# Estimates from a network trained on simulations for possibly hypothetical materials (not first-principles results)

With ML-r2SCAN+rVV10, we obtain for amorphous Si27H46N27 at 1.639 g/cm³ (remark: a learned potential made the glass) a Young's modulus of elasticity of 41 GPa.

Calculations on Fm-3m BaTe(100) on P-3m1 MgAl2C2(10-11) with ML-r2SCAN+rVV10 with HSE06 band edges yield a band offset VBM(BaTe) − VBM(MgAl2C2) of -0.9 eV.

With ML-r2SCAN+rVV10 with HSE06 band edges, we obtain for spinel ZnRh2O4(110)/cubic BAs(110) a band offset VBM(ZnRh2O4) − VBM(BAs) of -1.1 eV.

With ML-r2SCAN+rVV10 with HSE06 band edges, we obtain for single-layer α-In2Se3 (octahedral In down) in contact with WSi2(110) (remark: this method failed a lab check) a barrier height ΦBn of -0.5 eV.

With ML-r2SCAN, we obtain for the (001) surface of Mn2GaSi [P21] a specific surface energy of 1.5 J/m2.

With ML-r2SCAN, we obtain for the rhombohedral C2Hg2Ti3 (0001) surface [R-3m] a specific surface energy of 0.7 J/m2.

With ML-r2SCAN, we obtain for CuZnAl [Imm2] a plasma energy of 7.4 eV.

Calculations on a-Al0.61Zr0.39O1.695 with an ML model of a learned potential yield a density ρ of 4.0 g/cm^3.

With ML-r2SCAN, we obtain for Ba in Ta at 800 K a GB segregation free energy of -1.7 eV.

With ML-r2SCAN+rVV10, we obtain for Cs3Mn3Se4S8 [P212121] an effective mass of electrons of 4 m₀.

With ML-r2SCAN+rVV10, we obtain for a-As5Sb23Se72 (remark: a learned potential made the glass) a per-atom formation energy of -0.1 eV/atom.

Calculations on monolayer BiOCl on Au(111) with ML-r2SCAN+rVV10 with HSE06 band edges (remark: this method failed a lab check) yield a barrier height ΦBn of 0.1 eV.

With ML-r2SCAN+rVV10, we obtain for a-Ge31S57Sb12 (remark: a learned potential made the glass) a Young's modulus of elasticity of 24 GPa.

With ML-r2SCAN, we obtain for a neutral Au vacancy in Mg6Au5In [Immm] (Au-rich) an energy of formation of 0.9 eV.

Calculations on a-Ta0.83Nb0.17O2.5 with ML-r2SCAN (remark: a learned potential made the glass) yield a static relative permittivity εr of 20.

With ML-r2SCAN, we obtain for hexagonal N5TaTi4 [P63/mmc] a room-temperature resistivity of 39 micro-ohm cm.

Calculations on tetragonal Ba2FKO4Si [I4/mcm] with ML-DD-RSH-CAM with spin-orbit coupling yield an estimated band-gap energy of 8.3 eV.

With ML-r2SCAN, we obtain for cubic H6Pu2Ru [Fm-3m] a compression modulus of 85 GPa.

With ML-r2SCAN with HSE06 band edges, we obtain for N at the O position in monoclinic Ca2O6SrW [P21] (remark: further charges may be stable) a (+/0) donor level above the valence band of 2.0 eV.

Calculations on the Ga0.8125Al0.1875As/Al0.1875Ga0.8125As0.5625P0.4375 heterojunction on a (001) GaAs substrate with ML-HSE06+SOC (remark: this method failed a lab check) yield a band offset CBM(Al0.1875Ga0.8125As0.5625P0.4375) − CBM(Al0.1875Ga0.8125As) of 0.1 eV.

With ML-r2SCAN, we obtain for SiO2/HfO2 (amorphous, oxide dipole layer with Ta/Sc = 50/50, Ta + Sc dose: 3.6×10¹⁴ atoms/cm²) (remark: a learned potential made the glass; this method failed a lab check; the HfO2 is largely crystalline) a threshold voltage shift of -0.10 V.

Calculations on monoclinic Ge4S6Sn [Cc] with ML-r2SCAN+rVV10 (remark: without LO-TO splitting) yield a highest Γ-point phonon frequency of 370 cm-1.

Calculations on amorphous Te88Mg12 oxynitride with 24% N with ML-r2SCAN (remark: a learned potential made the glass) yield a ΔE_form of -1.3 eV/atom.

With ML-r2SCAN, we obtain for crystalline MgNb on amorphous HfSiO4 (remark: a learned potential made the glass; this method failed a lab check) a Φm,eff of 3.8 eV.